Estimated by a model fitted to DFT

Pm-3m YbIn(110) on P63/mmc Na3Sb(10-10)
functional: ML-r²SCAN+rVV10
remark: this method failed a lab check: work of separation
work of interfacial separation: 0.6 J/m²

CaFe2O4-type SrIn2O4 (001)/trirutile Bi2MgO6 (110) junction
functional: ML-r²SCAN+rVV10
work of interfacial separation: 1.6 J/m²

Fm-3m YB12(100) on Fd-3m LaNi2(110)
functional: ML-r²SCAN+rVV10
work of interfacial separation: 3.3 J/m²

cubic YSe (100)/δ-UO3 (110) junction
functional: ML-r²SCAN+rVV10
remark: this method failed a lab check: work of separation
work of interfacial separation: 2.2 J/m²

orthorhombic ScGe2 (010)/cubic AlAs (110) junction
functional: ML-r²SCAN+rVV10
remark: this method failed a lab check: work of separation
work of interfacial separation: 1.5 J/m²

orthorhombic SrRuO3 (010)/cubic AlP (100) junction
functional: ML-r²SCAN+rVV10
remark: this method failed a lab check: work of separation
work of interfacial separation: 2.5 J/m²

cubic K2O (110)/rhombohedral KLaS2 (10-14) junction
functional: ML-r²SCAN+rVV10
work of interfacial separation: 0.9 J/m²

Cmcm TiSi2(021) on C2/m NbAs2(001)
functional: ML-r²SCAN+rVV10
work of interfacial separation: 2.6 J/m²